Surrogate-model predictions

According to surrogate HSE06, B on the Al sublattice with Hf substituting for Al as its nearest neighbour in α-Al2O3 has a binding energy of the pair in charge state -2 of 2.12 eV. According to estimated HSE06, C at a site normally held by Ga adjacent to the As_Ga substitutional defect in wurtzite GaN has a binding energy of the complex formed via As_Ga(0) + C_Ga(+1) → As_Ga–C_Ga(+1) of 1.33 eV. At the ML-estimated HSE06 level, the 1NN complex of one Mn atom in place of a host Si atom with F at a site normally held by C in 4H-SiC (space group P63mc) shows a binding energy associated with F_C(+1) + Mn_Si(-1) → F_C–Mn_Si(0) of 1.72 eV. At the ML-estimated HSE06 level, one Cu atom in place of a host Hf atom as a nearest neighbour of one N atom in an interstitial position in monoclinic HfO2 (space group P21/c) shows a binding energy (attraction positive) for Cu_Hf(-3) + N_i(-3) → Cu_Hf–N_i(-6) of -1.06 eV. At the ML-estimated HSE06 level, Ba on Ga's site next to Sb on Ga's site in β-Ga2O3 shows a binding energy at E_F = mid-gap of 0.87 eV. According to ML-predicted HSE06, the Sb_Ge substitutional defect as a nearest neighbour of a single Be atom replacing Ge in germanium has a neutral complex dissociation energy of 1.51 eV. At the ML-HSE06 level, the Be_Zr-V_O pair in Hf0.5Zr0.5O2 in hafnia's polar orthorhombic form, with Hf and Zr in alternate (001) planes shows a binding energy (positive if they attract) (Be_Zr(-2) + v_O(+2) → Be_Zr–v_O(0)) of 2 eV. At the ML-estimated HSE06 level, In substituting for Zr directly beside one Be atom in an interstitial position in monoclinic ZrO2 shows a binding energy of the complex formed via In_Zr(-1) + Be_i(+2) → In_Zr–Be_i(+1) of 0.76 eV. At the ML-estimated HSE06 level, La on W's site next to Sc on W's site in bulk 2H-WS2 shows a neutral complex dissociation energy of 1.2 eV. According to surrogate HSE06, the Zn_Y-Zr_Y complex in bixbyite Y2O3 has a binding energy (positive if they attract) (Zn_Y(-1) + Zr_Y(+1) → Zn_Y–Zr_Y(0)) of 0.49 eV. According to surrogate HSE06, P on N's site next to Sc on Al's site in w-AlN has a binding energy of the complex formed via P_N(+3) + Sc_Al(0) → P_N–Sc_Al(+3) of 0.61 eV. At the estimated HSE06 level, the Y_Ge-Fe_i complex in rutile GeO2 shows a binding energy of the pair in charge state +1 of 1.24 eV. At the ML-estimated HSE06 level, Au occupying one Si site adjacent to the Sb-on-Si substitution in zinc-blende SiGe (space group F-43m) (an ordered alloy) shows a binding energy (positive if they attract) (Au_Si(-1) + Sb_Si(+1) → Au_Si–Sb_Si(0)) of 0.33 eV. According to ML-estimated HSE06, chlorine substituting for silicon paired with platinum on the silicon site in diamond cubic Si (space group Fd-3m) has an energy lowering upon pairing, Cl_Si(0) + Pt_Si(-1) → Cl_Si–Pt_Si(-1) of 1.91 eV. According to ML-HSE06, Ba on Si's site next to interstitial O in alpha-quartz SiO2 (space group P3221) has a binding energy (positive if they attract) (Ba_Si(-1) + O_i(0) → Ba_Si–O_i(-1)) of 2.34 eV. At the ML-predicted HSE06 level, a complex of As in place of one Ga atom and a Mn_Ga substitution in InGaZnO4 (space group P2/m) (an ordered alloy) shows a complex binding energy with E_F at mid-gap of 0.16 eV.